Values estimated by a neural network for known or invented materials.

Crystal & Symmetry & Theory & Result \\
\hline
Ba2Sc3Sn4 & P21/c & ML-r2SCAN, quasi-harmonic to first order & mean linear thermal expansion coefficient at 300 K from r2SCAN 13.4 10⁻⁶/K \\
orthorhombic TmNiSn2 & No. 63 & ML-r2SCAN & mean linear CTE at 300 K 13.7 10⁻⁶/K \\
Nb$_{3}$La$_{2}$AsO$_{13}$ & C2/c & ML-r2SCAN & mean linear CTE at 300 K 6.3 10⁻⁶/K \\
τ-boride Al$_{2}$Co$_{21}$B$_{6}$ & - & ML-r2SCAN & mean linear CTE at 300 K 12.2 10⁻⁶/K \\
Mn$_{3}$P & I-4 & ML-r2SCAN & mean linear CTE at 300 K 16.6 10⁻⁶/K \\
CaSrAs$_{2}$P$_{2}$ & I4/mmm & ML-r2SCAN & mean linear CTE at 300 K 18.3 10⁻⁶/K \\
Zn$_{5}$Ni$_{6}$Mg & P-3m1 & ML-r2SCAN, quasi-harmonic to first order & mean linear thermal expansion coefficient at 300 K from r2SCAN 14.0 10⁻⁶/K \\
Ni2SnS & Fm-3m & ML-r2SCAN, quasi-harmonic to first order & mean linear thermal expansion coefficient at 300 K from r2SCAN 19.3 10⁻⁶/K \\
MgGeN2 & Pna21 & ML-r2SCAN+rVV10, quasi-harmonic to first order & mean linear thermal expansion coefficient at 300 K from r2SCAN 4.1 10⁻⁶/K \\
Ag$_{2}$Na$_{3}$F$_{4}$ & R-3m & ML-r2SCAN, quasi-harmonic to first order & mean linear thermal expansion coefficient at 300 K from r2SCAN 31.2 10⁻⁶/K \\
Ag$_{22}$Zn$_{6}$TiSr$_{7}$ & Cmm2 & ML-r2SCAN, quasi-harmonic to first order & mean linear thermal expansion coefficient at 300 K from r2SCAN 18.8 10⁻⁶/K \\
HfNa$_{2}$S$_{3}$ & C2/c & ML-r2SCAN & mean linear CTE at 300 K 19.2 10⁻⁶/K \\
Ge$_{3}$Fe$_{13}$ & P1 & ML-r2SCAN, quasi-harmonic to first order & mean linear thermal expansion coefficient at 300 K from r2SCAN 12.8 10⁻⁶/K \\
ReTiSi & P-62m & ML-r2SCAN & mean linear CTE at 300 K 6.0 10⁻⁶/K \\
ZnAgSr$_{2}$ & P2$_{1}$/m & ML-r2SCAN & mean linear CTE at 300 K 19.2 10⁻⁶/K \\
MgS$_{2}$ & I4$_{1}$22 & ML-r2SCAN+rVV10 & mean linear CTE at 300 K 9.6 10⁻⁶/K \\
TiScMg$_{2}$As$_{3}$O$_{13}$ & Cm & ML-r2SCAN & mean linear CTE at 300 K 5.6 10⁻⁶/K \\
BaGdZn2Sn2 & P63/mmc & ML-r2SCAN, quasi-harmonic to first order & mean linear thermal expansion coefficient at 300 K from r2SCAN 13.9 10⁻⁶/K \\
ErYSeS$_{3}$O$_{3}$ & P-4m2 & ML-r2SCAN, quasi-harmonic to first order & mean linear thermal expansion coefficient at 300 K from r2SCAN 12.3 10⁻⁶/K \\
V$_{2}$Si & I4/mcm & ML-r2SCAN & mean linear CTE at 300 K 7.2 10⁻⁶/K \\
LiCs$_{2}$AsO$_{4}$ & Pna2$_{1}$ & ML-r2SCAN+rVV10, quasi-harmonic to first order & mean linear thermal expansion coefficient at 300 K from r2SCAN 21.6 10⁻⁶/K \\
ThRh2Ga2 & I4/mmm & ML-r2SCAN, quasi-harmonic to first order & mean linear thermal expansion coefficient at 300 K from r2SCAN 9.7 10⁻⁶/K \\
Bi$_{3}$SnPt & C2/m & ML-r2SCAN+rVV10, quasi-harmonic to first order & mean linear thermal expansion coefficient at 300 K from r2SCAN 12.4 10⁻⁶/K \\
Ga$_{2}$Tl$_{2}$Sb$_{2}$O$_{7}$ & P-3m1 & ML-r2SCAN, quasi-harmonic to first order & mean linear thermal expansion coefficient at 300 K from r2SCAN 10.8 10⁻⁶/K \\
Pt$_{2}$Ni$_{2}$ZrHf$_{2}$As$_{4}$ & R3m & ML-r2SCAN, quasi-harmonic to first order & mean linear thermal expansion coefficient at 300 K from r2SCAN 9.1 10⁻⁶/K \\
Pt$_{2}$K$_{2}$Ge & P4/mmm & ML-r2SCAN & mean linear CTE at 300 K 20.3 10⁻⁶/K \\
GaLa$_{2}$Ge$_{2}$ & Immm & ML-r2SCAN & mean linear CTE at 300 K 14.3 10⁻⁶/K \\
Cd$_{2}$HgRh$_{3}$ & I4$_{1}$/amd & ML-r2SCAN, quasi-harmonic to first order & mean linear thermal expansion coefficient at 300 K from r2SCAN 13.3 10⁻⁶/K \\
La4Co3MnO12 & P-1 & ML-r2SCAN, quasi-harmonic to first order & mean linear thermal expansion coefficient at 300 K from r2SCAN 9.6 10⁻⁶/K \\
HgIn2Te4 & P-42m & ML-r2SCAN & mean linear CTE at 300 K 8.4 10⁻⁶/K \\
cobalt orthotellurate & R-3 & ML-r2SCAN+U & mean linear CTE at 300 K 8.6 10⁻⁶/K \\
RuHfCaO$_{6}$ & P-31c & ML-r2SCAN, quasi-harmonic to first order & mean linear thermal expansion coefficient at 300 K from r2SCAN 8.7 10⁻⁶/K \\